According to ML-DFT (r2SCAN), Zn₈PtRh₆Au (space group P4/mmm) has an elastic constant (C66) of 76.4 GPa.

According to ML-r2SCAN shifted to the HSE06 gap, CaSO4 (space group Cmcm) has a refractive index at 589 nm (along c) of 1.61.

According to ML-r2SCAN+rVV10 with HSE06 band edges, NaBiO₃(0001) grown on SrTiO₃(100) has a conduction offset (film less substrate) of -2.42 eV.

At the ML-r2SCAN+rVV10 and r2SCAN level, Sr₂CaAs₂ (space group P-4) shows a largest thickness coupling k2 of 0.67 %.